The following values are all machine-learning estimates of the named functional's results, rather than calculations or measurements. Some random noise has been added.

In surrogate HSE06, the neutral-pair binding energy associated with an extra Ni atom between lattice sites in the first coordination shell of Br at a site normally held by Si in silicon is 0.8 eV.
The surrogate HSE06 prediction for the pairing energy (isolated neutral defects minus neutral pair, positive if bound) of a complex of one Hf atom in an interstitial position and Br at a site normally held by N at nearest-neighbour separation in bulk hexagonal BN is about 2.27 eV.
Surrogate HSE06 puts the complex binding energy (sum of the two neutral formation energies minus that of the neutral pair) for the 1NN complex of a single Ca atom replacing Si with the Ru interstitial in SiGe at about 2.5 eV.
The surrogate r2SCAN+rVV10 functional places the interfacial work of separation for an overlayer of Au(111) on FeB-type TiSi(001) with C at an areal density of 10.6 nm^-2 at the buried interface (remark: this method has passed no lab check, and failed one on pairs that react) at 0.85 J/m².
Modelling a pair of adjacent defects in SnO2 (P42/mnm) comprising the Fe_i defect and C on the O sublattice with surrogate HSE06, one finds that the binding energy (cost of moving the two defects far apart, all species neutral) is 3.2 eV.
At the surrogate HSE06 level, the pair stabilization energy (energy saved by combining two neutral defects into a neutral complex) for the O monovacancy immediately neighbouring H occupying one O site in fluorite CeO2 is 1.4 eV.
In the case of Tl(0001) in contact with Ti-ended Ti2AlN(0001) (211 MAX structure) across an interface containing Si at 0.56 monolayer coverage (remark: not checked against measurements), the relaxed separation energy per unit area from surrogate r2SCAN is 1.4 J/m2.
Based on surrogate r2SCAN, the relaxed separation work for Ti-ended Ti3SiC2(0001) (312 MAX structure) covered first with F at 0.60 monolayer coverage and then with Sn(100) (remark: not checked against measurements) is estimated at 0.9 J/m².
Our surrogate HSE06 estimate of the binding energy (neutral pair relative to its separate neutral parts, positive if bound) for a complex of an interstitial Cu atom and the C_i defect at nearest-neighbour separation in CaF2 is about 5.07 eV.
The surrogate HSE06 value of the complex binding energy (sum of the two neutral formation energies minus that of the neutral pair) for B substituting for In and Ca occupying one In site side by side in In0.5Ga0.5As, with In and Ga in alternate (001) planes (the real alloy is mostly random) is about 0.8 eV.
In this work, the binding energy (energy released when two neutral defects form a neutral pair) for the nearest-neighbour pair of a single Hf interstitial and Li at an interstitial site in bixbyite Sc2O3 at the surrogate HSE06 level is about -0.4 eV.
For an overlayer of Sn(100) on C54-type TiSi2(001) with O at an areal density of 11.1 nm^-2 at the buried interface (remark: not checked against measurements), the work of adhesion (energy per area to part the interface into relaxed surfaces, leaving the impurity where the energy is lower) at the surrogate r2SCAN level of theory is 0.0 J/m².
The work of separation obtained with surrogate r2SCAN for a layer of TiN(001) on a substrate of Ta-ended Ta2AlC(0001) (211 MAX structure) with C at 0.14 monolayer coverage sandwiched between them (remark: not checked against measurements) is 1.7 J/m².
Property: dopant segregation energy; system: NbGe2 on SiGe(110) with Fe at an interstitial site at the interface (remark: an idealized interface); surrogate r2SCAN value: -2.5 eV.
Our surrogate HSE06 estimate of the pair dissociation energy (energy needed to split the neutral pair into isolated neutral defects) for Ge with Nb on the Ge sublattice sitting right next to P substituting for Ge is about 1.33 eV.
The surrogate HSE06 number for the neutral complex binding energy of a single Y atom replacing Si and the Ge_Si substitutional defect on neighbouring sites in silicon is about 0.0 eV.
The entry for the 1NN complex of Bi on the O sublattice with the Fe_La substitutional defect in La2O3 (P-3m1) (remark: all defects neutral) records the surrogate HSE06 binding energy as 3.3 eV.
With exchange and correlation described by surrogate HSE06, the binding energy (cost of moving the two defects far apart, all species neutral) for a single As atom replacing O and C substituting for O side by side in Ga2O3 is about 0.3 eV.
